Neural-network predictions for real and hypothetical materials (not calculations).

amorphous Sr56Mg35Si9 oxide / an ML model of a learned potential / density: 3.88 g/cm³
amorphous Sc21.7Si9.5La6.9O61.9 / an ML model of a learned potential / density: 4.10 g/cm³
amorphous SiAs (atomic ratio Si:As = 59:41) / an ML model of a learned potential / density: 3.81 g/cm³
amorphous Al/La-doped SiO2 (8 cation % Al and 6 cation % La) / an ML model of a learned potential / density: 2.45 g/cm³
amorphous Te26.6Sr11.4O57.1N5 / an ML model of a learned potential / density: 4.60 g/cm³
amorphous GaSiAsS (atomic ratio Ga:Si:As:S = 12:16:20:52) / an ML model of a learned potential / density: 2.70 g/cm³
amorphous Sr20.9Ge15.6La4.5O58.9 / an ML model of a learned potential / density: 4.44 g/cm³
amorphous Mg68Si25Ti7 oxide / an ML model of a learned potential / density: 2.91 g/cm³
amorphous S-Sb-Si (12 at.% Sb and 10 at.% Si, balance S) / an ML model of a learned potential / density: 2.48 g/cm³
amorphous Ga29.1Sr13.7O57.3 / an ML model of a learned potential / density: 4.24 g/cm³
amorphous Sr49Mg26Si25 oxynitride with 10% N / an ML model of a learned potential / density: 3.77 g/cm³
amorphous Si18Ge9Se73 / an ML model of a learned potential / density: 3.41 g/cm³
amorphous GeSeS (atomic ratio Ge:Se:S = 47:9:44) / an ML model of a learned potential / density: 3.66 g/cm³
amorphous As54Mg36Al10 oxide / an ML model of a learned potential / density: 3.47 g/cm³
amorphous Si17.4Y11.3Sn9.1O46.6N15.5 / an ML model of a learned potential / density: 4.11 g/cm³
amorphous Si22.9La7.8Al5.4Mg2.7O47.1N14.1 / an ML model of a learned potential / density: 3.58 g/cm³
amorphous Si78Al18Ti4 oxynitride with 5% N / an ML model of a learned potential / density: 2.31 g/cm³
amorphous Ga3Se7 / an ML model of a learned potential / density: 4.46 g/cm³
amorphous SiSe (atomic ratio Si:Se = 26:74) / an ML model of a learned potential / density: 3.24 g/cm³
amorphous SiAsTeSe (atomic ratio Si:As:Te:Se = 14:15:58:13) / an ML model of a learned potential / density: 4.78 g/cm³
amorphous Si65Al35 oxynitride with 22% N / an ML model of a learned potential / density: 2.61 g/cm³
amorphous GeAsSe (atomic ratio Ge:As:Se = 36:18:46) / an ML model of a learned potential / density: 4.51 g/cm³
amorphous AsSe (atomic ratio As:Se = 33:67) / an ML model of a learned potential / density: 4.23 g/cm³
amorphous GeAsTe (atomic ratio Ge:As:Te = 27:23:50) / an ML model of a learned potential / density: 5.17 g/cm³